Estimated by a model fitted to DFT

Task: estimate the ML-estimated r²SCAN+rVV10 result for the Ta<sub>2</sub>C(01−12)/Rh(111) interface (remark: this method has passed no lab check, and failed one on pairs that react).
Answer: ideal work of separation (W<sub>sep</sub>) 4.78 J m-2

Q: What does ML-estimated r²SCAN+rVV10 give for the C-terminated W<sub>2</sub>C(110)/Pb(001) interface (remark: this method has passed no lab check, and failed one on pairs that react)?
A: The ideal work of separation (W<sub>sep</sub>) is 1.41 J m-2.

Task: estimate the ML-estimated r²SCAN+rVV10 result for rhombohedral BaGeF<sub>6</sub>(11-20) with a tetragonal NbAs(001) overlayer (remark: this method failed a lab check: work of separation).
Answer: separation work 1.01 J m-2

Q: What does ML-estimated r²SCAN+rVV10 give for monoclinic InTaO<sub>4</sub>(010) with a rhombohedral SrSn<sub>2</sub>As<sub>2</sub>(0001) overlayer (remark: this method failed a lab check: work of separation)?
A: The separation work is 0.54 J m-2.